Output of a DFT surrogate for real and hypothetical materials (not simulated directly).

Calculations on Ba2Al(CO3)F5 (P21/c, no. 14) with ML-r2SCAN yield an elastic anisotropy index Aᵁ of 0.66.
Calculations on Co2AlIr2 intermetallic (P-3m1, no. 164) with ML-r2SCAN yield an elastic anisotropy index Aᵁ of 0.56.
With ML-r2SCAN, we obtain for the magnesium iridium oxide Mg6IrO8 (Fm-3m, no. 225) an elastic anisotropy index Aᵁ of 0.143.
With ML-r2SCAN+rVV10, we obtain for CaAgSeI (R-3m, no. 166) an elastic anisotropy index Aᵁ of 1.02.
Calculations on La3CrBi5 intermetallic (P63/mcm, no. 193) with ML-r2SCAN+rVV10 yield an elastic anisotropy index Aᵁ of 0.40.
With ML-r2SCAN, we obtain for Zr2Mn9Co3Sn6Ge2 (Amm2) an elastic anisotropy index Aᵁ of 0.114.
With ML-r2SCAN, we obtain for the tungsten iron silicide WFe5Si4 (P4/mmm, no. 123) an elastic anisotropy index Aᵁ of 0.122.
Calculations on Ti6NiSb2 (P-62m) with ML-r2SCAN yield an elastic anisotropy index Aᵁ of 0.223.